Neural-network predictions for known or invented materials (not first-principles results).

the β-In₀.₂₅Ga₁.₇₅O₃/β-Al₀.₇₅In₀.₅Ga₀.₇₅O₃ heterojunction, strained to β-Al₀.₂₅Ga₁.₇₅O₃ (010) was studied in an ML model of a dielectric-dependent hybrid with spin–orbit coupling (remark: this method failed a lab check), where its E_c(β-Al₀.₇₅In₀.₅Ga₀.₇₅O₃) - E_c(β-In₀.₂₅Ga₁.₇₅O₃) equals 0.18 eV.

Within an ML model of a dielectric-dependent hybrid with spin–orbit coupling, the β-AlIn₀.₂₅Ga₀.₇₅O₃/β-AlGaO₃ heterojunction, strained to β-Al₀.₅Ga₁.₅O₃ (001) (remark: this method failed a lab check) is found to have an E_c(β-AlGaO₃) - E_c(β-AlIn₀.₂₅Ga₀.₇₅O₃) of 0.41 eV.

the Ca₀.₅Pb₀.₅ZrO₃/Ba₀.₅Sr₀.₅Zr₀.₇₅Hf₀.₂₅O₃ heterojunction, strained to BiScO₃ (001) was studied in an ML model of a dielectric-dependent hybrid with spin–orbit coupling (remark: this method failed a lab check), where its E_c(Ba₀.₅Sr₀.₅Zr₀.₇₅Hf₀.₂₅O₃) - E_c(Ca₀.₅Pb₀.₅ZrO₃) equals -0.27 eV.

Within an ML model of a dielectric-dependent hybrid with spin–orbit coupling, KTaO3/SrSnO3 on SrTiO3(001) (remark: this method failed a lab check) is found to have an E_c(SrSnO₃) - E_c(KTaO₃) of 0.48 eV.

Within an ML model of a dielectric-dependent hybrid with spin–orbit coupling, β-Al0.75In0.25GaO3/β-Al1.5In0.5O3 on β-Ga2O3(−201) (remark: this method failed a lab check) is found to have an E_c(β-Al₁.₅In₀.₅O₃) - E_c(β-Al₀.₇₅In₀.₂₅GaO₃) of 0.49 eV.

Within an ML model of a dielectric-dependent hybrid with spin–orbit coupling, the AgNbO₃/KNbO₃ heterojunction, strained to KTaO₃ (001) (remark: this method failed a lab check) is found to have an E_c(KNbO₃) - E_c(AgNbO₃) of -0.01 eV.

Within an ML model of a dielectric-dependent hybrid with spin–orbit coupling, LaAl0.75Sc0.25O3/YInO3 on SrTiO3(001) (remark: this method failed a lab check) is found to have an E_c(YInO₃) - E_c(LaAl₀.₇₅Sc₀.₂₅O₃) of -1.02 eV.

Within an ML model of a dielectric-dependent hybrid with spin–orbit coupling, the PbSnO₃/LaSc₀.₅Lu₀.₅O₃ heterojunction, strained to SrZrO₃ (001) (remark: this method failed a lab check) is found to have an E_c(LaSc₀.₅Lu₀.₅O₃) - E_c(PbSnO₃) of 3.08 eV.